These calculated values have been blurred a little, so none is exact

* hafnon, HfSiO4, nearest-neighbor pair of a vacant O site and F at an O site: approximate HSE06 (remark: the host may rearrange around F_O(-1)) binding energy for F_O(-1) + v_O(0) → F_O–v_O(-1) 0.63 eV
* polar orthorhombic HfO2, Al on the Hf site paired with Ta on the Hf site: approximate HSE06 (remark: some electrons of Al_Hf–Ta_Hf(-5) may be the host's own; Al_Hf–Ta_Hf(-5) may not be converged; some electrons of Al_Hf–Ta_Hf(-6) may be the host's own; Al_Hf–Ta_Hf(-6) may not be converged) transition level above valence band (-5/-6) 5.35 eV
* crystalline InGaZnO4, with Ga and Zn ordered in rows, Si substituting for Ga beside N in place of one O atom: approximate HSE06 binding energy with the Fermi level at the conduction band's bottom 1.13 eV
* SnO2 (space group P42/mnm), vacancy-mediated lanthanum diffusion, rutile, on Sn's site, paired with a vacancy of Sn, charge -5: approximate r2SCAN (remark: The guest and the vacancy have formal charges of one sign, so they may repel, and be kept together only by the definition) long-range migration barrier (along [0 0 1]) 3.39 eV